Estimated by a model fitted to DFT

[ML-DFT (r2SCAN)] tetragonal zirconia (P4₂/nmc), C hopping between interstitial positions, 4+ charge state: migration barrier = 1.43 eV